# Learned estimates of DFT results for possibly hypothetical materials (not calculations)

N on the O site in Li6Ho(BO3)3 in P2_1/c was studied in ML-HSE06 (remark: further charges may be stable; 4f levels left out), where its (0/-) acceptor level above the valence band equals 2.45 eV. In on the Cd site in Cu2CdSiSeS3 in Cm was studied in ML-r²SCAN with HSE06 band edges (remark: further charges may be stable), where its (0/-) acceptor level above the valence band equals 1.76 eV. Within ML-DD-RSH-CAM, a Mn vacancy in MnSb2S4 in C2/m (remark: further charges may be stable) is found to have a (0/-) acceptor level above the valence band of 0.27 eV. Within ML-HSE06, Li on the Ca site in CaGa2As2 in P6_3/mmc (remark: further charges may be stable) is found to have a (0/-) acceptor level above the valence band of 0.00 eV. Within ML-HSE06, Cu on Mg's site in BaMg2Bi2 in P-3m1 (remark: further charges may be stable) is found to have a (0/-) acceptor level above the valence band of 0.06 eV. Within ML-DD-RSH-CAM, an O vacancy in AlTaO4 in I-4 (remark: further charges may be stable) is found to have a (0/-) acceptor level above the valence band of 8.53 eV. Within ML-r²SCAN+rVV10 with HSE06 band edges, Li on the Mg site in ordered Mg0.25Zn0.75Te in P-43m (remark: further charges may be stable) is found to have a (0/-) acceptor level above the valence band of 0.12 eV. Ru on the Sr site in γ-Sr2GeSe4 was studied in ML-r²SCAN+rVV10 with HSE06 band edges (remark: further charges may be stable), where its (0/-) acceptor level above the valence band equals 1.80 eV. Ca on the Bi site in Ca2AgBiSe4 in Fmm2 was studied in ML-DD-RSH-CAM (remark: further charges may be stable), where its (0/-) acceptor level above the valence band equals 0.00 eV. A Cl vacancy in Zn3H23C19S7N10Cl3 in Cc was studied in ML-DD-RSH-CAM (remark: further charges may be stable), where its (0/-) acceptor level above the valence band equals 5.08 eV. H in an interstitial position in Ba3ZnNb2O9 in P-3m1 was studied in ML-HSE06 (remark: further charges may be stable), where its (0/-) acceptor level above the valence band equals 4.15 eV. Within ML-HSE06, Nb on Ba's site in BaHf7AsO16 in Cc (remark: further charges may be stable) is found to have a (0/-) acceptor level above the valence band of 2.33 eV. Cl on the S site in LiScGeS4 in Pnma was studied in ML-HSE06 (remark: further charges may be stable), where its (0/-) acceptor level above the valence band equals 2.17 eV. Within ML-r²SCAN with HSE06 band edges, Mg on the Ga site in Ca3CeGa7N26 in Cm (remark: further charges may be stable) is found to have a (0/-) acceptor level above the valence band of 0.87 eV. Fe on the In site in ordered In0.5Al0.5As in R3m was studied in ML-HSE06 (remark: further charges may be stable), where its (0/-) acceptor level above the valence band equals 0.53 eV. Within ML-r²SCAN with HSE06 band edges, Cu on Zn's site in Cs3ZnH5 in I4/mcm (remark: further charges may be stable) is found to have a (0/-) acceptor level above the valence band of 1.69 eV.